Approximate values from a learned model (not simulated directly):

When the interface of InP0.875As0.125 with Al0.3125In0.6875As on a (001) InAs substrate is calculated with ML-HSE06+SOC (remark: this method failed a lab check), the electron barrier from the first layer into the second is 0.00 eV.
When Ba3SrAl7Zn in P4/mmm, no. 123 is calculated with ML-r2SCAN, the shear modulus is 25.0 GPa.
We ran an ML model of a dielectric-dependent hybrid+SOC on Ba0.5Pb0.5Ti0.5Ge0.5O3/AgTaO3 on BaSnO3(001) (remark: this method failed a lab check) and found that its electron barrier from the first layer into the second is -0.20 eV.
We ran ML-r²SCAN+rVV10 on the YPt3(100)/In(101) interface (remark: this method failed a lab check) and found that its work of separation is 3.35 J/m².
We ran ML-r2SCAN on a (01-12)-oriented surface of CaAu6Bi2 in P-3m1, no. 164 and found that its surface energy is 0.58 J/m2.
When AgK2Ho(PO4)2 in P-3m1, no. 164 is calculated with ML-r2SCAN (remark: without LO-TO splitting), the highest zone-center phonon frequency is 1163 cm-1.
We ran ML-r²SCAN+rVV10 on Ta3MnTe9Au6Se2 in P-4m2, no. 115 and found that its formation energy is -0.23 eV/atom.
We ran ML-r²SCAN with HSE06's shift on amorphous Al0.59Si0.35Zr0.06O1.71 (remark: a learned potential made the glass; this method failed a lab check) and found that its estimated Tauc gap is 5.79 eV.